Compound & Space group & Case & Functional & Valence band maximum below the vacuum level [eV] \\
\hline
(001)-oriented LaAsO4 surface & Cmcm & from the bulk band edges & ML-r²SCAN & 6.5 \\
(101)-oriented BiNiW2O8 surface & P-1 & from the bulk band edges & ML-r²SCAN & 4.9 \\